Q: What does ML-r²SCAN give for LaSbO4 (lanthanum orthoantimonate) in I41/a?
A: The electronic part of the relative permittivity at the r²SCAN level is 3.98.

Task: estimate the ML-r²SCAN result for amorphous As19Se75S6 (remark: a learned potential made the glass).
Answer: total dielectric constant (electronic + ionic) 9.2

Q: What does ML-r²SCAN give for BaCa26(O2)27 in I4/mmm?
A: The bulk modulus B is 104 GPa.

Q: What does ML-r²SCAN give for NaLa5Si8Ni7Ag2 in P2/m?
A: The shear modulus G is 41.9 GPa.

Task: estimate the ML-HSE06+SOC result for an aluminum antimonide/In0.25Ga0.75As0.25Sb0.75 heterostructure, pseudomorphic on AlAs0.25Sb0.75(110) (remark: this method failed a lab check).
Answer: conduction band offset of the second layer with respect to the first layer -0.54 eV

Task: estimate the ML-r2SCAN+rVV10 with HSE06 band edges result for Ag(111) on GeO2(0001) (quartz structure).
Answer: Φ_Bn 0.30 eV

Task: estimate the ML-r2SCAN+rVV10 and HSE06 result for Tc(SCN)2 in C2/m.
Answer: static k value 7.0

Q: What does ML-r2SCAN+rVV10 give for a bcc lithium(111)/orthorhombic zinc orthostannate (001) [spinel (100)] junction (remark: this method failed a lab check)?
A: The work per unit area to separate the interface into two free surfaces is 3.03 J/m^2.